SrCo3O4 (Pm-3n), (100) surface, from the bulk band edges
functional: ML-hybrid DFT (HSE06)
VBM depth below vacuum: 3.6 eV

CuAu(101) on BiOCl(001) (matlockite structure)
functional: ML-r2SCAN+rVV10 with HSE06 band edges
n-type Schottky barrier: 0.1 eV

ZnIn4Co7Ru7(010) surface (Amm2)
functional: ML-DFT (r2SCAN)
surface energy σ: 1.3 J m⁻²

Al4In2BiSbAs4 (I-42d), absolute temperature 300 K
functional: ML-DFT (r2SCAN)
lattice thermal conductivity κ_pure of isotopically pure material: 11 W/(m K)

ScB7O12(01-18) surface (R-3)
functional: ML-DFT (r2SCAN)
VBM depth below vacuum: 7.5 eV

C32H20Co2Te2O8 (C2/m)
functional: ML-r2SCAN+rVV10
electron effective mass: 6 m0

amorphous Ti64B24P12
functional: ML-DFT (r2SCAN)
remark: a learned potential made the glass
material density: 4.5 g/cm^3

non-crystalline Sb60P8Te10S22
functional: ML-r2SCAN+rVV10
remark: a learned potential made the glass
material density: 5.3 g/cm^3

SrPt2Ge2 (I4/mmm)
functional: ML-DFT (r2SCAN)
Drude plasma frequency: 5.4 eV

MoSeS (P-6m2), S and Se on each other's sites, charge: 0
functional: ML-r2SCAN+rVV10
energy cost of swapping two nearby atoms: -0.2 eV

HfTa2AsPd3W2(010) surface (Cm)
functional: ML-DFT (r2SCAN)
work function: 4.4 eV

non-crystalline 44.9Nb2O5·55.1PbO
functional: ML-r2SCAN+rVV10
remark: a learned potential made the glass
material density: 5.9 g/cm^3

ScInSe3 (R3c), neutral vacant selenium site (Va(Se)), in the selenium-rich limit
functional: ML-DFT (r2SCAN)
defect formation energy: 2.4 eV

Ca5Pb2Sb (I-43d)
functional: ML-r2SCAN+rVV10
G: 24 GPa

BaScPuO6 (P-31c)
functional: ML-r2SCAN+U
electron effective mass: 26 m0

CuMg2GaSe4(001) surface (I-42m), from the bulk band edges
functional: ML-DFT (r2SCAN)
VBM depth below vacuum: 6.2 eV